Surrogate-model predictions

monoclinic HfO2 (space group P21/c), Lu on Hf's site next to interstitial C; ML-predicted HSE06 hybrid DFT (remark: shallow levels aren't counted); (0/3+) CTL above the VBM 3.07 eV